Rough figures, taken from calculations and perturbed at random

4H-SiC in P63mc, interstitial H next to interstitial O | approximate hybrid DFT (HSE06) | binding energy (H<sub>i</sub>′ + O<sub>i</sub><sup>×</sup> ⇌ (H<sub>i</sub>–O<sub>i</sub>)′, positive = bound): 0.5 eV